Estimates, from a fitted model

ML-estimated forbidden gap [eV]:
elpasolite Cs2LiEuCl6: 3.18
O11 Pb1 Ru2 V2: 0.81
AlAs0.44Sb0.56: 1.66
Cs1 Ga1 O2: 4.92
Cu2Zn0.3Cd0.7SnS4: 1.38
KLi2Sb: 1.49
In2B0.5La0.5P3O12: 5.15
In6 S18 Tb5 Tl3: 2.02
Ti0.5W0.5IrSb: 0.60
Br3 Cl3 Ge1 Rb2: 2.70
Ge1 N2 Ni1: 1.83
Cs2AgBi0.24Sb0.76Br6: 2.14
Cr1.9Mo0.1SeO6: 2.29
Ga1 La1 Te3: 0.60
Cu1 Na1 S1 Te1: 0.90
In3AgS5: 1.76